Estimates, from a fitted model

Columns: ML-estimated E_g [eV]; ML-estimated average volume per atom [Å³ per atom]; ML-estimated highest optical phonon frequency [cm-1]; ML-estimated Debye temperature [kelvin]
manganese bismuth selenide MnBiSe₃ = 0.55 25.2 200 173
lanthanum hafnium zirconium sulfide La₂Hf₀.₁Zr₀.₉S₅ = 1.9 21.7 369 304
InSb0.03As0.97 = 0.37 28.0 220 244
Mn₁.₉₆Fe₀.₀₄SiSe₄ = 2.1 23.2 432 233
La2Cu2B0.02O1.98TeSe = 2.4 19.11 454 253
Pnma Y2ZrTe5 = 0.42 28.4 205 224
scandium copper bismuth sulfide ScCu₃BiS₆ = 0.8 19.70 374 258
K2.4TaBi4O5.6F = 1.3 20.0 660 213